Estimates for ideal, clean interfaces

compound & theory & remark & result \\
\hline
orthorhombic TlF(100) grown on orthorhombic Ca$_2$SiO$_4$(010) & ML-predicted r2SCAN+rVV10 & - & interface separation energy 0.72 J m⁻² \\
cubic Pt(110) grown on cubic CaF$_2$(110) & ML-predicted r2SCAN+rVV10 & this method failed a lab check: work of separation & interface separation energy 0.77 J m⁻² \\
hexagonal Ti$_2$GaN(0001) grown on cubic TmAu(100) & ML-predicted r2SCAN+rVV10 & - & interface separation energy 3.73 J m⁻² \\
hexagonal NbAu$_2$(10$\bar{1}$0) grown on hexagonal LaGa$_2$(0001) & ML-predicted r2SCAN+rVV10 & - & interface separation energy 3.49 J m⁻² \\
orthorhombic TiB(101) grown on orthorhombic SrSn(001) & ML-predicted r2SCAN+rVV10 & - & interface separation energy 1.84 J m⁻² \\
Ba(110) on KCl(001) (rock salt structure) & ML-predicted r2SCAN+rVV10 & this method failed a lab check: a work of adhesion's change between two substrates & work of interfacial separation per unit area 0.22 J m⁻² \\
cubic Y$_2$C$_3$(110) grown on cubic Ag(110) & ML-predicted r2SCAN+rVV10 & - & interface separation energy 1.97 J m⁻² \\
tetragonal NbP(101) grown on hexagonal Ta$_2$AlC(0001) & ML-predicted r2SCAN+rVV10 & - & interface separation energy 4.84 J m⁻² \\